Surrogate-model predictions

baddeleyite-type HfO2, Na_i interstitial beside Lu replacing a Hf atom by estimated HSE06 → binding energy (positive if they attract) (Lu_Hf(-1) + Na_i(-1) → Lu_Hf–Na_i(-2)) 0.03 eV
3C-SiC, B_C-F_i complex by ML-HSE06 → charge-conserving binding energy for B_C(-1) + F_i(+1) → B_C–F_i(0) 1.91 eV